Properties predicted by machine learning for known or invented materials (not simulated directly).

ML-r2SCAN+rVV10 run on Ag2MgSnS4 (silver magnesium tin sulfide) in Pmn2_1 finished: hole mass = 1.09 mₑ
ML-DFT (r2SCAN) run on Rh2Ra3TeO9 in P2/c finished: hole mass = 6.8 mₑ
ML-DFT (r2SCAN) run on KVO2(ZnO4)·H2O in P2_12_12_1 finished: hole mass = 14.2 mₑ
ML-r2SCAN+rVV10 run on TcTl2Cl4F2 in C2/m finished: hole mass = 4.0 mₑ
ML-DFT (r2SCAN) run on CaSc6O10 (calcium scandium oxide) in P2_1/c finished: hole mass = 3.3 mₑ
ML-DFT (r2SCAN) run on CaMgRuH6 (calcium magnesium ruthenium hydride) in F-43m finished: hole mass = 13.3 mₑ
ML-r2SCAN+rVV10 run on ArGaSi3IrOs3 in C2 finished: hole mass = 0.58 mₑ
ML-DFT (r2SCAN) run on Li2InRhO4 in P2/m finished: hole mass = 2.70 mₑ